All values below are estimates from a machine-learned model of what the named method would give, not calculations or measurements. Some random noise has been added.

Here the pairing energy for neutral defects (> 0 is attractive) for Fe_i–Ca_Si in elemental silicon is given by ML-estimated hybrid DFT (HSE06) as 2.6 eV.
If ML-estimated hybrid DFT (HSE06) is used for the tin-molybdenum pair (SnSi–MoSi) in Si-I, the resulting binding energy of the complex (neutral defects, positive means attraction) is 0.29 eV.
If ML-estimated hybrid DFT (HSE06) is used for vanadium on Si's site next to interstitial Ag in zinc-blende SiGe (F-43m, an ordered alloy), the resulting binding energy (positive if they attract) (between neutral defects) is 1.9 eV.
Using ML-estimated hybrid DFT (HSE06), we find that the binding energy E_b (> 0 is attractive) for neutral pair from neutral constituents for Se on Si's site next to interstitial Ta in diamond cubic Si (Fd-3m) is 0.98 eV.
Evaluating the binding energy (neutral pair from neutral constituents, > 0 is attractive) for Zr on Ge's site next to interstitial C in zinc-blende SiGe (F-43m, an ordered alloy) with ML-estimated hybrid DFT (HSE06) gives 2.1 eV.
